Machine-learning estimates, not calculations

1. Cu₃Au(111)/B-terminated NbB₂(0001) (aluminium diboride type) interface: ML-predicted r2SCAN+rVV10 (remark: this method has passed no lab check, and failed one on pairs that react) work of separation 3.07 J/m²